Neural-network predictions for possibly hypothetical materials (not first-principles results).

- NaAgBiGaSe₄ (I4̄): ML-HSE06+D3 estimated E_gap 1.55 eV
- tetragonal MoO₂(100)/β-BaO₂H₂(101̄): ML-r2SCAN+rVV10 with HSE06 band edges (remark: this method failed a lab check) Φ_Bn 4.48 eV
- LaScO3/BaSnO3 on BaHf0.25Sn0.75O3(001): an ML model of a dielectric-dependent hybrid+SOC (remark: this method failed a lab check) CBO (BaSnO₃ relative to LaScO₃) -3.52 eV
- Se₂Au₄Ga₃Al (P4̄m2): ML-DFT (r2SCAN) estimated E_gap 0.00 eV